# Values estimated by a neural network (not first-principles results)

Within ML-r2SCAN+rVV10, glassy 91SiO<sub>2</sub>·9ZnO (remark: a learned potential made the glass) is found to have a Young's modulus of 64 GPa.
glassy Hf<sub>0.85</sub>Te<sub>0.15</sub>O<sub>1.634</sub>N<sub>0.244</sub> was studied in ML-r2SCAN+rVV10 (remark: a learned potential made the glass), where its Young's modulus equals 133 GPa.
glassy 94.2B<sub>2</sub>O<sub>3</sub>·5.8SiO<sub>2</sub> was studied in ML-r2SCAN+rVV10 (remark: a learned potential made the glass), where its Young's modulus equals 33.8 GPa.
Within ML-r2SCAN+rVV10, glassy Si<sub>19</sub>As<sub>33</sub>Te<sub>48</sub> (remark: a learned potential made the glass) is found to have a Young's modulus of 19.5 GPa.
Within ML-r2SCAN+rVV10, glassy 55SiO<sub>2</sub>·28.1BaO·9.9Y<sub>2</sub>O<sub>3</sub>·7B<sub>2</sub>O<sub>3</sub> (remark: a learned potential made the glass) is found to have a Young's modulus of 60 GPa.
Within ML-r2SCAN+rVV10, glassy 71SiO<sub>2</sub>·25MgO·4SrO (remark: a learned potential made the glass) is found to have a Young's modulus of 75 GPa.
glassy 85.6SiO<sub>2</sub>·11.1Al<sub>2</sub>O<sub>3</sub>·3.3CaO was studied in ML-r2SCAN+rVV10 (remark: a learned potential made the glass), where its Young's modulus equals 72 GPa.
Within ML-r2SCAN+rVV10, glassy 69.2ZrO<sub>2</sub>·13.8La<sub>2</sub>O<sub>3</sub>·11.9Ta<sub>2</sub>O<sub>5</sub>·5SiO<sub>2</sub> (remark: a learned potential made the glass) is found to have a Young's modulus of 112 GPa.
amorphous Sn58Zn22Zr12In8 oxide was studied in ML-r2SCAN+rVV10 (remark: a learned potential made the glass), where its Young's modulus equals 123 GPa.
Within ML-r2SCAN+rVV10, glassy 86.9Bi<sub>2</sub>O<sub>3</sub>·13.1WO<sub>3</sub> (remark: a learned potential made the glass) is found to have a Young's modulus of 40.8 GPa.
melt-quenched amorphous Ca<sub>67</sub>Zr<sub>33</sub> was studied in ML-r2SCAN (remark: a learned potential made the glass; the modulus is about 15% above a fully relaxed glass's), where its Young's modulus equals 22.6 GPa.
Within ML-r2SCAN+rVV10, glassy 48.1Lu<sub>2</sub>O<sub>3</sub>·51.9ZrO<sub>2</sub> (remark: a learned potential made the glass) is found to have a Young's modulus of 128 GPa.